# ML estimates for real and hypothetical materials (not first-principles results)

Q: What does ML-HSE06 with spin–orbit coupling give for the InxAl1−xAs (x = 0.875)/In0.3125Al0.6875As0.375Sb0.625 interface on GaSb(001) (remark: this method failed a lab check)?
A: The hole barrier from the first layer into the second is -0.2 eV.